Machine-learning estimates, not calculations

ML-predicted HSE06 predicts that a nearest-neighbor pair of silicon at a gallium site and aluminum at a gallium site in zinc-blende GaAs (space group F-43m) has a binding energy (positive if they attract) (Fermi level at the valence band's top) of -0.02 eV.
ML-estimated HSE06 predicts that Ga on Zn's site next to Zr on Ga's site in InGaZnO4 (space group P2/m) (an ordered alloy) has a binding energy evaluated at the valence band's top of -0.28 eV.
ML-HSE06 gives the P_O-Ti_Ga complex in β-Ga2O3 a binding energy for P_O(+1) + Ti_Ga(+1) → P_O–Ti_Ga(+2) of -0.36 eV.
surrogate HSE06 predicts that a single In atom replacing Si and a single F interstitial on neighbouring sites in zircon-type HfSiO4 has an energy released by the reaction In_Si(0) + F_i(0) → In_Si–F_i(0) of 1.34 eV.
ML-HSE06 gives a complex of one P atom in place of a host O atom and the N interstitial at nearest-neighbour separation in bixbyite In2O3 a pair binding energy (P_O(+1) + N_i(+1) → P_O–N_i(+2)) of 1.82 eV.
ML-estimated HSE06 gives Te substituting for Si beside Ag substituting for Si in silicon a binding energy in the neutral charge state of 2.28 eV.
ML-predicted HSE06 predicts that a nearest-neighbor pair of Zr replacing an O atom and Ti on the Zr site in m-ZrO2 has an energy released by the reaction Ti_Zr(-1) + Zr_O(+1) → Ti_Zr–Zr_O(0) of 1.72 eV.
surrogate HSE06 gives the F_O-I_O complex in C-type Sc2O3 an energy released by the reaction F_O(+1) + I_O(-1) → F_O–I_O(0) of 0.98 eV.
ML-predicted HSE06 gives the Ti_W-Fe_i complex in tungstenite (WS2) (space group P63/mmc) a complex binding energy for total charge -1 of 1.26 eV.
ML-predicted HSE06 gives the nearest-neighbour configuration of F at an interstitial site and La occupying one Ga site in wurtzite GaN (space group P63mc) a charge-conserving binding energy for La_Ga(+1) + F_i(+1) → La_Ga–F_i(+2) of 0.5 eV.
surrogate HSE06 gives the first-neighbour pair formed by a single Cu interstitial and one Cu atom in an interstitial position in 3C-SiC a binding energy with pair and constituents neutral of 1.19 eV.
ML-estimated HSE06 gives Au on the Ge sublattice directly beside Ga occupying one Ge site in Ge-I a charge-conserving binding energy for Au_Ge(0) + Ga_Ge(-1) → Au_Ge–Ga_Ge(-1) of 0.34 eV.
ML-estimated HSE06 predicts that beryllium replacing an aluminum atom next to a nickel atom at an interstitial site in corundum (Al2O3) has an energy released by the reaction Be_Al(-1) + Ni_i(0) → Be_Al–Ni_i(-1) of 0.57 eV.
surrogate HSE06 predicts that Sc on Hf's site next to Se on O's site in HfO2 (space group Pca21) has a binding energy of the +3 complex of 1.45 eV.
surrogate HSE06 gives interstitial Be as a nearest neighbour of Hf on the Si sublattice in α-quartz SiO2 a neutral-state association energy of 0.61 eV.
surrogate HSE06 predicts that a vacancy on the Zr sublattice in the first coordination shell of the Li_Hf substitutional defect in Hf0.5Zr0.5O2 in hafnia's polar orthorhombic form, with Hf and Zr in alternate (001) planes has a binding energy in the neutral charge state of 1.41 eV.